# ML estimates for materials that may not exist

crystal; space group; method; colour CIELAB (L*)
Al₂Cu₂Hf₂NiPt; P4̄m2; ML-DFT (r2SCAN); 71.3
Ag₃AsS₈Y₃; R3̄m; ML-DFT (r2SCAN); 57.2
intermetallic Ca₃CuZn; Pmmn; ML-DFT (r2SCAN); 87.9
intermetallic Y₃Cu₈In; R3m; ML-DFT (r2SCAN); 80.8
europium tin phosphide (EuSn₂P₂); P3̄m1; ML-DFT (r2SCAN); 69.1
Mg15Ga2Ni18Ag10W3; Cm; ML-DFT (r2SCAN); 80.4
Co2MoB2; P4/mbm; ML-DFT (r2SCAN); 80.2
C₂HfO₂Ti₃; P3m1; ML-DFT (r2SCAN); 75.7
Mg2PdSn2; Ibam; ML-DFT (r2SCAN); 80.8
ScY3; P63/mmc; ML-DFT (r2SCAN); 78.8
intermetallic Sr₂Mg₂Ti₃; C2/m; ML-DFT (r2SCAN); 80.2
KMgAl2Au; P4/mbm; ML-DFT (r2SCAN); 80.7
intermetallic Hf₃TiIr₂; P4mm; ML-DFT (r2SCAN); 79.0
intermetallic Sc₄Rh₂Cd; Pmn2₁; ML-DFT (r2SCAN); 73.4
intermetallic HfIn₂; Cmcm; ML-DFT (r2SCAN); 79.4
intermetallic Sr₂Pd₄Al₃Bi; P4̄m2; ML-DFT (r2SCAN); 86.4
titanium chromium iron nitride (Ti₇CrFeN₁₀); I4̄2d; ML-DFT (r2SCAN); 63.0
yttrium platinum silicide (YPtSi₂); Cmcm; ML-DFT (r2SCAN); 74.8
intermetallic Ir₂Au₆In; C2/m; ML-DFT (r2SCAN); 81.1
intermetallic LaTaAu₂; P4/mmm; ML-DFT (r2SCAN); 78.6
intermetallic SnAg₃Ga₇; P3m1; ML-DFT (r2SCAN); 92.2
magnesium nickel silicide (Mg₃Ni₂Si₄); C2/m; ML-DFT (r2SCAN); 75.9
titanium niobium germanide (Ti₄NbGe₃); I4/mcm; ML-DFT (r2SCAN); 75.8
erbium lutetium manganese germanide (Er₂Lu₅Mn₃Ge₈); Pnna; ML-DFT (r2SCAN); 73.8
manganese nickel silicide (MnNi₂Si₂); P4/mbm; ML-DFT (r2SCAN); 76.3
intermetallic Pt₃AgGa; C2/m; ML-DFT (r2SCAN); 81.3
intermetallic ScMnCu₄In₂; P4/mmm; ML-DFT (r2SCAN); 75.2
Hf3IrIn3Ge2; P-62m; ML-DFT (r2SCAN); 76.7
barium gold antimonide (Ba₂Au₃Sb); Fmmm; ML-DFT (r2SCAN); 73.1
CSbZr₂; Amm2; ML-DFT (r2SCAN); 75.0
PtSb₂; C2/m; ML-DFT (r2SCAN); 80.6
barium platinum phosphide (BaPtP₂); P2/m; ML-DFT (r2SCAN); 69.2